Surrogate-model predictions for real and hypothetical materials (not first-principles results)

compound, symmetry, system, method, remark, result
NiFeZr₄Te₂Se₄, No. 47, -, ML-r²SCAN, -, shear modulus 42.6 GPa
Pb(111) bonded to LiTaO₃(10−10), -, -, ML-r2SCAN+rVV10 with HSE06 band edges, -, n-SBH 1.11 eV
Ge₃SiO₈, No. 81, nickel atom occupying a germanium lattice site (Ni_Ge), ML-HSE, further charges may be stable, transition level ε(-/0) measured from the VBM 2.02 eV
Fe₃Li, No. 194, (30-31) facet, ML-GGA-PBEsol, -, work function 3.77 eV
Zn₄Mg₈Te₉Se₃, No. 193, -, ML-r²SCAN, -, optical dielectric constant 6.84
Fe₄Mn₂BaO₁₁, No. 9, "(010) facet, from the bulk band edges", ML-r²SCAN, -, ionization potential 6.00 eV
Ag2CdSiTe2Se2, C2, In on Cd's site, ML-DD-RSH-CAM, further charges may be stable, transition level ε(-/0) measured from the VBM 1.49 eV
CrRu2Rh2, P4mm, -, ML-r²SCAN, -, estimated bandgap 0.00 eV
PrOs2P2, Fmmm, -, ML-r²SCAN, -, resistivity ρ at 300 K 58 μΩ cm
orthorhombic TiSi(210)/rhombohedral GeTe(11-20), -, -, ML-r2SCAN+rVV10 with HSE06 band edges, this method failed a lab check, n-SBH 0.57 eV
TiIn₂O₅, No. 62, "boron atom occupying an oxygen lattice site (B_O), under the most favorable growth conditions for the defect", ML-r2SCAN with HSE06 band edges, further charges may be stable, defect formation energy at mid-gap 0.81 eV
a-Ti₀.₆₂Ga₀.₃₈O₁.₅₀₃N₀.₂₀₅, -, -, ML-r²SCAN, a learned potential made the glass, estimated E_g including tail states 2.49 eV
Zn₄Cu₂Ba₉O₁₄, No. 12, "(20-1) facet, from the bulk band edges", ML-r²SCAN, -, ionization potential 3.37 eV
Mn2GeO4, P-42m, -, ML-r²SCAN, -, electron effective mass m* 0.38 m₀
"hexagonal Re(0001)/trigonal SrMg₂Sb₂(10-11), lattice match 2", -, -, ML-r2SCAN+rVV10 with HSE06 band edges, this method failed a lab check, n-SBH 0.25 eV
Pt₇Rh₄Ni, No. 6, (12-3) facet, ML-r²SCAN, -, surface energy per unit area 1.93 J m⁻²
Sr2Zr7O16, R-3, "N on O's site, in the growth that favours it most", ML-r2SCAN with HSE06 band edges, further charges may be stable, defect formation energy at mid-gap 1.26 eV
CaSc2O4, Cmcm, "Ag on Ca's site, in the growth that favours it most", ML-r2SCAN with HSE06 band edges, further charges may be stable, defect formation energy at mid-gap 1.09 eV
amorphous As64Zr27Zn9 oxide, -, -, ML-r2SCAN+rVV10, a learned potential made the glass, mass density 4.44 g cm⁻³
junction between β-Al₀.₂₅In₀.₂₅Ga₁.₅O₃ and β-(Al₀.₆₂₅Ga₀.₃₇₅)₂O₃ on β-Al₀.₅Ga₁.₅O₃(001), -, -, an ML model of a dielectric-dependent hybrid with spin–orbit coupling, this method failed a lab check, valence band offset of β-Al₀.₂₅In₀.₂₅Ga₁.₅O₃ with respect to β-Al₁.₂₅Ga₀.₇₅O₃ 0.25 eV
Bi₈Ra₇Te₂AsO₈, No. 146, -, ML-r2SCAN+rVV10, -, formation energy from the elements -1.71 eV atom⁻¹
Al₂FeGe, No. 33, (120) facet, ML-RPBE, -, E_ad of O using RPBE -1.50 eV
Ga₃CuMg₃, No. 12, (10-1) facet, ML-r²SCAN, -, work function 3.84 eV
Pt₄Se₃O, No. 2, "(-112) facet, from the bulk band edges", ML-r2SCAN+rVV10, -, ionization potential 5.70 eV
amorphous Ge25S66Te9, -, -, ML-r2SCAN+D3, a learned potential made the glass, estimated electronic band gap ignoring tail states 2.07 eV
YSi on AlSb(110), -, -, ML-r²SCAN, -, interface energy per unit area 0.24 J m⁻²
Sr2Rh4Cu3Si, P4/mmm, -, ML-r²SCAN, -, ω_p 3.34 eV
VIr3 on 4H-SiC(000-1), -, -, ML-r2SCAN with HSE06 band edges, this method failed a lab check, n-SBH 1.23 eV
Y2Fe5GaB2, P3, -, ML-r²SCAN, -, compression modulus 119 GPa
P63/mmc Nb2AlC(0001) on Pmc21 AlInN2(100) [wurtzite (11-20)], -, -, ML-r2SCAN+rVV10 with HSE06 band edges, this method failed a lab check, n-SBH 0.25 eV
junction between In₀.₇₅Al₀.₂₅As₀.₈₇₅Sb₀.₁₂₅ and HgZnTe (25% Hg) on GaSb(110), -, -, ML-HSE06 with spin–orbit coupling, this method failed a lab check, valence band offset of In₀.₇₅Al₀.₂₅As₀.₈₇₅Sb₀.₁₂₅ with respect to Hg₀.₂₅Zn₀.₇₅Te -0.06 eV
V₄Hf₃Ba₆S₉O₁₃, No. 2, -, ML-r²SCAN, -, electron effective mass m* 4.9 m₀